Machine-learning estimates for known or invented materials (not simulated directly):

Crystal	Symmetry	Functional	Estimated bandgap [eV]
N2O2WZr	P2_1	ML-hybrid DFT (HSE06)	2.83
BaBr6LiY	P-31c	ML-hybrid DFT (HSE06)	5.63
Cu2FO2	C2/c	ML-hybrid DFT (HSE06)	1.19
Ag9Cl2F15Ge3	P422	ML-GW (G0W0 from r2SCAN)	2.96
FrTe4	Pbcm	ML-hybrid DFT (HSE06)	0.97
Au2Ba4BiSb	P4/mmm	ML-hybrid DFT (HSE06)	0.74
AsSe3Te2Ti3	Pnna	an ML model of an optimally tuned hybrid with spin-orbit coupling	0.52
CuP2Se3Te2	P-4m2	ML-hybrid DFT (HSE06)	0.40